Output of a DFT surrogate for real and hypothetical materials.

With ML-r2SCAN, we obtain for BaPd2W (space group R-3m) a ħω_p (max) of 4.59 eV.
With ML-r2SCAN, we obtain for Sc4Zn2SrGa (space group R-3m) a ħω_p (max) of 2.77 eV.
With ML-r2SCAN, we obtain for Y$_2$CoGaC (space group P4/mmm) a ħω_p (max) of 3.07 eV.
With ML-r2SCAN, we obtain for Cu4AuAl5 (space group P4/mmm) a ħω_p (max) of 6.62 eV.
Calculations on Li5Co3SnIr4Ru (space group R-3m) with ML-r2SCAN yield a ħω_p (max) of 4.46 eV.
With ML-r2SCAN, we obtain for Pt2AuB (space group R-3m) a ħω_p (max) of 5.27 eV.
Calculations on Sr$_4$Ti$_2$Al$_{17}$Ga$_{12}$ (space group P2/m) with ML-r2SCAN yield a ħω_p (max) of 3.57 eV.
With ML-r2SCAN, we obtain for LaGa$_4$ (space group Imma) a ħω_p (max) of 5.10 eV.
Calculations on Sr$_2$IrCa$_6$ (space group P$\bar{3}$m1) with ML-r2SCAN yield a ħω_p (max) of 2.74 eV.
With ML-r2SCAN, we obtain for CuMgSeS (space group R3m) a ħω_p (max) of 3.53 eV.
With ML-r2SCAN, we obtain for Ti5MoFe4 (space group P4/mmm) a ħω_p (max) of 4.56 eV.
Calculations on La$_6$PtAu (space group Amm2) with ML-r2SCAN yield a ħω_p (max) of 2.57 eV.
Calculations on YVSe$_4$ (space group C2/m) with ML-r2SCAN+rVV10 yield a ħω_p (max) of 1.85 eV.
Calculations on Mg4IrPt2 (space group R-3m) with ML-r2SCAN yield a ħω_p (max) of 4.94 eV.
Calculations on ZrIn$_2$Cu$_2$Sn$_3$Au (space group Pmmm) with ML-r2SCAN yield a ħω_p (max) of 5.34 eV.
Calculations on V$_{12}$Au$_3$Ir (space group P$\bar{1}$) with ML-r2SCAN yield a ħω_p (max) of 2.03 eV.
Calculations on Fe$_5$W$_4$Ge (space group P4/mmm) with ML-r2SCAN yield a ħω_p (max) of 4.35 eV.
With ML-r2SCAN, we obtain for Hf$_4$AsC$_2$S (space group P2$_1$/m) a ħω_p (max) of 4.38 eV.
Calculations on Zr$_3$Ga$_2$W$_7$ (space group R$\bar{3}$m) with ML-r2SCAN yield a ħω_p (max) of 3.58 eV.
With ML-r2SCAN, we obtain for NpVOSe$_2$ (space group C2/m) a ħω_p (max) of 0.66 eV.
With ML-r2SCAN, we obtain for GdAlSn (space group P63mc) a ħω_p (max) of 1.87 eV.
Calculations on Ca$_{14}$Ga$_{29}$Cu$_7$Si$_3$Ge$_{14}$ (space group Immm) with ML-r2SCAN yield a ħω_p (max) of 4.07 eV.
With ML-r2SCAN, we obtain for Y$_{21}$Sc$_5$Sn$_{30}$ (space group P$\bar{3}$) a ħω_p (max) of 2.47 eV.
Calculations on Mg2RuPd8 (space group P4/mmm) with ML-r2SCAN yield a ħω_p (max) of 3.97 eV.
With ML-r2SCAN, we obtain for HfZr$_2$NiMg$_3$As$_4$ (space group Pm) a ħω_p (max) of 1.90 eV.
With ML-r2SCAN, we obtain for Hf$_4$Fe$_3$Ru (space group P4/mmm) a ħω_p (max) of 3.27 eV.
Calculations on Ca$_2$Ni$_3$ZnAs$_4$ (space group P$\bar{4}$m2) with ML-r2SCAN yield a ħω_p (max) of 4.02 eV.
Calculations on CaPt$_3$Ta (space group I4mm) with ML-r2SCAN yield a ħω_p (max) of 3.59 eV.
With ML-r2SCAN+rVV10, we obtain for Nb$_2$PtSe$_6$ (space group C2/m) a ħω_p (max) of 3.46 eV.
With ML-r2SCAN, we obtain for NiSi (space group C2/m) a ħω_p (max) of 5.65 eV.
Calculations on ZrPd$_4$Zn$_2$In (space group R$\bar{3}$m) with ML-r2SCAN yield a ħω_p (max) of 5.20 eV.
With ML-r2SCAN, we obtain for NiAu$_2$Ga$_4$ (space group C2/m) a ħω_p (max) of 7.31 eV.